A fitted model's guesses for real and hypothetical materials (not first-principles results)

Gd5Mo2O12 in C2/m / ML-r²SCAN+U shifted to the HSE06 gap / estimated onset above band gap 0.278 eV
BaZn2V2O8 in I41/acd, at T = 300 K / ML-r2SCAN / four phonon percent of heat carrying phonons scattering 7.4
Mg2Pd(CN)6 in P-31m, at T = 300 K / ML-r2SCAN / isochoric heat capacity 1.86 MJ/(m³ K)
NaScSiO4 in Pnma / ML-r²SCAN shifted to the HSE06 gap / direct absorption at 589 nm 0.0 per μm